ML-r²SCAN gives lanthanum indate (LaInO3) (#11) an E_f of -2.71 eV atom⁻¹.
ML-r²SCAN+rVV10 gives MgCrTiSe3S (#76) an E_f of -1.24 eV atom⁻¹.
ML-r²SCAN gives ThSiPO2N3 (P21/c) an E_f of -2.12 eV atom⁻¹.
ML-r²SCAN+rVV10 predicts that Ge3Ca4 (#176) has an E_f of -0.72 eV atom⁻¹.
ML-r²SCAN gives Lu3Au3Al4 (#186) an E_f of -0.77 eV atom⁻¹.
ML-r²SCAN+rVV10 gives HfGe4In5 (#25) an E_f of -0.05 eV atom⁻¹.
ML-r²SCAN gives NaAgGeO3 (#19) an E_f of -1.46 eV atom⁻¹.
ML-r²SCAN gives InPtH (#16) an E_f of -0.30 eV atom⁻¹.
ML-r²SCAN+rVV10 predicts that NaCdAlAs2 (#36) has an E_f of -0.51 eV atom⁻¹.
ML-r²SCAN gives MgBGaO4 (#63) an E_f of -2.48 eV atom⁻¹.
ML-r²SCAN gives KUO2(BO3) (#14) an E_f of -2.95 eV atom⁻¹.
ML-r²SCAN predicts that Y4InN2As (P-6m2) has an E_f of -1.44 eV atom⁻¹.
ML-r²SCAN gives Hf2BiP (#194) an E_f of -0.92 eV atom⁻¹.
ML-HSE predicts that MnSc2O2S2 (Cm) has an E_f of -2.55 eV atom⁻¹.
ML-r²SCAN gives Dy2Bi2Au2O9 (I-43m) an E_f of -1.79 eV atom⁻¹.
ML-r²SCAN+rVV10 predicts that AcLaSe3 (#12) has an E_f of -2.31 eV atom⁻¹.
ML-r²SCAN predicts that TiBiTeN (C2/m) has an E_f of -0.83 eV atom⁻¹.
ML-r²SCAN+rVV10 predicts that CsRb2HgW2Cl9 (#221) has an E_f of -1.51 eV atom⁻¹.
ML-r²SCAN gives K3Rh2(PO4)3 (#15) an E_f of -2.08 eV atom⁻¹.
ML-r²SCAN gives Li23Ca4Nd12Ag3O38 (P63mc) an E_f of -2.59 eV atom⁻¹.
ML-HSEsol gives CsHg2AlTe4 (#46) an E_f of -0.57 eV atom⁻¹.
ML-r²SCAN+U+rVV10 predicts that SrLa2MnO6 (#63) has an E_f of -3.19 eV atom⁻¹.
ML-r²SCAN gives BaSrCa2Zr4O12 (Pmc21) an E_f of -3.60 eV atom⁻¹.
ML-r²SCAN gives La2Pt3Ge (#166) an E_f of -1.06 eV atom⁻¹.